Learned estimates of DFT results

the ScCO (010) surface (C2/m) (from the bulk band edges) was studied in ML-r²SCAN, where its valence band maximum below the vacuum level equals 5.76 eV.